# Values estimated by a neural network for known or invented materials (not first-principles results)

[an ML model of a learned potential] glassy 74TiO2–14.6MgO–4.2La2O3–7.3SiO2 (mol%): density = 4.36 g/cc
[ML-r2SCAN] SnP2S6 (space group R3, no. 146), (02-21) facet, from the bulk band edges: valence band maximum below the vacuum level = 6.52 eV
[ML-r2SCAN+rVV10] P-4m2 Ga2AsP(100) [zincblende (110)] on Ia-3 La2O3(110) (remark: this method failed a lab check): ideal work of separation = 1.58 J m⁻²
[ML-r2SCAN] La2MnRh2 (space group Immm, no. 71): shear modulus G = 18.8 GPa